# Approximate values from a learned model for possibly hypothetical materials

At the ML-r2SCAN level, KMg4HgAsS7 (P1) shows an ε∞ (r2SCAN) of 4.52. At the ML-DD-RSH-CAM level, Mn on In's site in InAlAs2 (Pna21) (remark: further charges may be stable) shows a (0/+) CTL above the VBM of 0.01 eV.